crystal, space group, theory, remark, highest optical phonon frequency at Γ [cm-1]
Na₃VO₄·3H₂O, #146, ML-r2SCAN meta-GGA, without LO-TO splitting, 3437
CrCoSb, #216, ML-r2SCAN meta-GGA, without LO-TO splitting, 244
Y₂OTe₂, #62, ML-r2SCAN+rVV10, without LO-TO splitting, 508
Na₃AlB₄O₉, #11, ML-r2SCAN meta-GGA, without LO-TO splitting, 1480
Ba3In2S5F2, I4/mmm, ML-r2SCAN meta-GGA, without LO-TO splitting, 382
Ho2Hf2O7, Fd-3m, ML-r2SCAN meta-GGA, without LO-TO splitting, 801
Sn₂VF₆, #136, ML-r2SCAN+U, without LO-TO splitting, 450
KAgFe₂S₄, #7, ML-r2SCAN meta-GGA, without LO-TO splitting, 386
Ca₇Hf₈ZnS₂₄, #166, ML-r2SCAN meta-GGA, without LO-TO splitting, 360
Bi₃NbO₈, #148, ML-r2SCAN+rVV10, without LO-TO splitting, 760
BeAl₁₀O₁₆, #160, ML-r2SCAN meta-GGA, without LO-TO splitting, 928
Y₂TiSnO₆, #11, ML-r2SCAN meta-GGA, without LO-TO splitting, 711
AgNiCoF₆, #15, ML-r2SCAN+U, without LO-TO splitting, 500
CuNpO3F, P-1, ML-r2SCAN meta-GGA, without LO-TO splitting, 752
Ba₃Y₆Zn₃Te₁₀S₅, #3, ML-r2SCAN meta-GGA, without LO-TO splitting, 330
Ag₄ZrS₄, #121, ML-r2SCAN meta-GGA, without LO-TO splitting, 385
RhIn₂S₄, #15, ML-r2SCAN meta-GGA, without LO-TO splitting, 349
BeFeO(PO₄), #62, ML-r2SCAN+U, without LO-TO splitting, 1212
Sc₂Cr₂O₇, #12, ML-r2SCAN+U, without LO-TO splitting, 892
Fe₃Ni₂₀P₆, #225, ML-r2SCAN meta-GGA, without LO-TO splitting, 447
ScCu3O2(SeO3)2Cl, Pmmn, ML-r2SCAN meta-GGA, without LO-TO splitting, 841
Zr₄BiNTe, #63, ML-r2SCAN+rVV10, without LO-TO splitting, 478
NdPSe, #62, ML-r2SCAN+rVV10, without LO-TO splitting, 381
NbSi₄Po₃SbSe₃, #123, ML-r2SCAN+rVV10, without LO-TO splitting, 400
VZr₂O₅, #62, ML-r2SCAN+U, without LO-TO splitting, 713
K4Zn3Co2Pd3F24, C2/c, ML-r2SCAN+U, without LO-TO splitting, 592
Co₄SbAs₃O₁₄, #123, ML-r2SCAN+U, without LO-TO splitting, 889
RbKCd₃O₄, #8, ML-r2SCANh, without LO-TO splitting, 545
Sr₂Gd₂MgCu₂Bi₂S₈, #12, ML-r2SCAN meta-GGA, without LO-TO splitting, 314
AgAl₅Se₈, #111, ML-r2SCAN+rVV10, without LO-TO splitting, 431
HoTaO4, I41/amd, ML-HSE06 hybrid DFT, without LO-TO splitting, 905
Sr₄PtI₄, #12, ML-r2SCAN+rVV10, without LO-TO splitting, 158